Formula & Space group & Theory & B$_{0}$ [GPa] \\
\hline
PrBi2O4Br & I-4c2 & ML-r²SCAN & 64 \\